Estimates, from a fitted model

Columns: ML-estimated band-gap energy [eV]; ML-estimated volume per atom [Å³ per atom]; ML-estimated thermal conductivity [W/(m K)]; ML-estimated bulk modulus B [GPa]; ML-estimated Hill shear modulus [gigapascals]
La3SmS6: 2.2 24.6 1.3 74 34.1
TbFe3(AlO3)4: 2.4 9.68 5.4 220 107
GaP0.02Sb0.98: 0.69 28.3 16 57 34.0
Si0.93Sn0.07: 0.9 20.9 28 89 57
Ca1 F1 H1 O1: 7.6 12.14 6.4 42.9 23.2
K1.94Cs0.06AgI3: 3.7 39.3 0.39 14.2 6.6
K2La1.9Gd0.1Sb2S9: 2.1 26.5 0.8 28.7 15.1
Nd1.4Pr0.6Hf2O7 (space group Fd-3m): 5.0 13.83 1.6 172 90
Al1 S8 W4: 0.78 17.74 6.0 114 54
BiOBr0.1I0.9: 1.7 24.2 0.9 36.8 19.3
As1 Cs1 Cu1 Mg1 Se4: 1.5 28.7 0.62 24.9 11.9
Ga0.99Sn0.01S: 2.5 21.7 9 32.1 20.6
Cr2 O12 Se3: 2.9 13.25 5.1 53 37.9
YBi2Br0.94Cl0.06O4: 2.4 17.11 1.7 74 36.2
Bi3BTeSe0.36O8.64: 3.1 14.65 1.0 60 26.9
Ba2 Ge2 Mn1 O1 S6: 3.1 25.2 1.1 45.4 18.6